Surrogate-model predictions

## m-hafnium oxide, native O interstitial neighboring Hf-site P (O_i–P_Hf)
ML-estimated HSE06 hybrid DFT results
remark: shallow levels aren't counted
transition level above valence band (-1/-3): 4.48 eV